# Surrogate-model predictions for materials that may not exist (not simulated directly)

La<sub>6</sub>Mg<sub>3</sub>Al<sub>3</sub>CrPt<sub>2</sub> in P3m1, no. 156
functional: ML-r2SCAN meta-GGA
bulk modulus: 53 GPa

YAlS<sub>3</sub> in C2/m, no. 12
functional: ML-r2SCAN+rVV10
bulk modulus: 61 GPa

MgCdInAgS<sub>4</sub> in P2<sub>1</sub>, no. 4
functional: ML-r2SCAN+rVV10
bulk modulus: 60 GPa

BaSr<sub>3</sub>Mg<sub>4</sub> in P4/mmm, no. 123
functional: ML-r2SCAN meta-GGA
bulk modulus: 19.3 GPa

KNa<sub>2</sub>AsO<sub>4</sub> in I-42m, no. 121
functional: ML-r2SCAN meta-GGA
bulk modulus: 50.1 GPa

Y<sub>6</sub>NO<sub>5</sub> in C2/m, no. 12
functional: ML-r2SCAN meta-GGA
bulk modulus: 162 GPa

Ti2V4O9 in P-3c1
functional: ML-r2SCAN+U
bulk modulus: 211 GPa

Mg<sub>4</sub>V<sub>6</sub>N<sub>12</sub>Te in I-43m, no. 217
functional: ML-r2SCAN meta-GGA
bulk modulus: 118 GPa

Cs<sub>3</sub>Rb<sub>3</sub>CdSi<sub>3</sub>Te<sub>12</sub> in R3, no. 146
functional: ML-r2SCAN+rVV10
bulk modulus: 14.1 GPa

ZnGa<sub>2</sub>SiAs<sub>4</sub> in I-42m, no. 121
functional: ML-r2SCAN+rVV10
bulk modulus: 78 GPa

Y6GaTe3Se2 in C2/m
functional: ML-r2SCAN+rVV10
bulk modulus: 70 GPa

BaO24Ta6Th4 in I-4m2, no. 119
functional: ML-r2SCAN meta-GGA
bulk modulus: 173 GPa

CuAl<sub>3</sub>Sb<sub>2</sub>S<sub>2</sub> in P-4m2, no. 115
functional: ML-DFT (PBEsol)
bulk modulus: 63 GPa

Ba<sub>7</sub>Ca<sub>16</sub>HgBr<sub>48</sub> in P3, no. 143
functional: ML-r2SCAN meta-GGA
bulk modulus: 23.4 GPa

Ca<sub>3</sub>GeSe<sub>2</sub>Te<sub>2</sub> in Fmm2, no. 42
functional: ML-r2SCAN+rVV10
bulk modulus: 44.6 GPa

Sc<sub>2</sub>Ta<sub>5</sub>AsPdC<sub>5</sub> in P-4m2, no. 115
functional: ML-DFT (PBEsol)
bulk modulus: 226 GPa